Estimates, from a fitted model

# ML-estimated enthalpy of formation ΔH_f [eV/atom]; ML-estimated bulk modulus [GPa]; ML-estimated melting point [kelvin]
CuKS2 is -0.70, 25, 810
In2Ni is -0.20, 90, 1048
CrI2Na is -0.86, 19, 861
InCl3 is -1.40, 13, 681
Cr3Li10MgN10 is -0.71, 74, 1278
Br6K2LuNa is -2.08, 17, 945
BaZn is -0.20, 21, 877
CCl2 is -0.19, 8, 283